Furthermore, Pb<sub>0.68</sub>SeSn<sub>0.32</sub> exhibits an ML-estimated effective electron mass of 0.054 m₀.